Estimates from a network trained on simulations (not first-principles results)

Q: What does ML-r²SCAN give for a (001)-oriented surface of Re9Al8Si10 (space group No. 25)?
A: The electron work function is 4.0 eV.